A fitted model's guesses for known or invented materials (not simulated directly):

We ran ML-DFT (r2SCAN) on SrVO2(PO4) (space group P21/c) and found that its predicted minimum direct band gap is 2.78 eV.
When RbGaSe2 (space group Pmc2_1) is calculated with ML-hybrid DFT (HSE06), the predicted minimum direct band gap is 2.57 eV.
When C12H12Cl2CdAs2 (space group C2/c) is calculated with ML-r2SCAN+rVV10, the predicted minimum direct band gap is 3.52 eV.
We ran ML-hybrid DFT (HSE06) on KRbLa2ZrSe6 (space group P4mm) and found that its predicted minimum direct band gap is 1.80 eV.
We ran ML-hybrid DFT (HSE06) on LiBSe4 (space group C2/c) and found that its predicted minimum direct band gap is 1.85 eV.
When Na2BaPt2O6 (space group C2/m) is calculated with ML-DFT (r2SCAN), the predicted minimum direct band gap is 1.89 eV.
We ran ML-hybrid DFT (HSE06) on CsRe3O6H10 (space group P-1) and found that its predicted minimum direct band gap is 4.09 eV.
We ran ML-hybrid DFT (HSE06) on F20H15BrN2OSn (space group P-1) and found that its predicted minimum direct band gap is 5.73 eV.
We ran ML-hybrid DFT (HSE06) on Rb2KZrSeClF4 (space group P4mm) and found that its predicted minimum direct band gap is 4.79 eV.
We ran ML-r2SCAN+rVV10 on HfSO5 (space group P-1) and found that its predicted minimum direct band gap is 5.22 eV.
We ran ML-hybrid DFT (HSE06) on Cs3NbF8 (space group P6_3mc) and found that its predicted minimum direct band gap is 4.82 eV.
When Rh2PbO5 (space group P-1) is calculated with ML-hybrid DFT (HSE06), the predicted minimum direct band gap is 1.26 eV.
When Cd2VO3(PaO4) (space group Cm) is calculated with ML-DFT (r2SCAN), the predicted minimum direct band gap is 3.20 eV.
When Sr3MnFeO6 (space group Cmcm) is calculated with ML-r2SCAN+U, the predicted minimum direct band gap is 1.64 eV.
When FrAgTcBr6 (space group P-31c) is calculated with ML-hybrid DFT (HSE06), the predicted minimum direct band gap is 2.31 eV.
We ran ML-DFT (r2SCAN) on Be3B7N7Te3 (space group P1) and found that its predicted minimum direct band gap is 1.63 eV.